Properties predicted by machine learning for real and hypothetical materials (not first-principles results).

formula & symmetry & case & theory & E$_{surf}$ [J m-2] \\
\hline
C1 Nb1 W1(01-13) slab & P3m1 & - & ML-r²SCAN+rVV10 & 3.15 \\
Al1 Au6 Bi1(111) slab & P4/mmm & - & ML-r2SCAN & 0.62 \\
TbNbO4 & I41/amd & (212) surface & ML-r2SCAN & 0.90 \\
Ti6Ru7Al & R-3 & (4-3-11) surface & ML-r2SCAN & 3.04 \\
B3 Co8 Gd2 In6(10-10) slab & P6/mmm & - & ML-r2SCAN & 1.41 \\
Ba$_{2}$N (dibarium nitride) & I4/mmm & (001) surface plane & ML-r²SCAN+rVV10 & 0.28 \\
Pd4 Sn3 Sr2 Y1(111) slab & P-4m2 & - & ML-r2SCAN & 0.89 \\
Bi1 O32 P8 Sc7(001) slab & P1 & - & ML-r²SCAN+U & 0.61 \\
LaPO$_{4}$ (lanthanum phosphate) & I-4 & (112) surface plane & ML-r2SCAN & 0.72 \\
Ge3SiO8 & P-4 & (110) surface & ML-r2SCAN & 1.29 \\
ErZn3P3 & P63/mmc & (10-12) surface & ML-r2SCAN & 0.78 \\
Pd3 Pt1 Si8(100) slab & Pm-3m & - & ML-r2SCAN & 1.15 \\